formula	theory	remark	unrelaxed work of separation [J/m²]
Os on amorphous ZrO2 with 4.5 O/nm² between them	ML-r2SCAN meta-GGA	a learned potential made the glass	2.24
film of largely disordered Al3Nb on a-HfSiO4	ML-r2SCAN meta-GGA	a learned potential made the glass	1.35
crystalline Zn3Al on amorphous ZrO2	ML-r2SCAN meta-GGA	a learned potential made the glass	1.42
film of Mo3Ca on a-HfO2	ML-r2SCAN meta-GGA	a learned potential made the glass	2.66